Approximate values from a learned model for known or invented materials (not calculations):

[ML-HSEsol] NaLi3TiS4 (P-43m): ΔE_f = -1.43 eV/atom
[ML-DFT (r2SCAN)] ZnAgNa2 (C2/m): ΔE_f = -0.03 eV/atom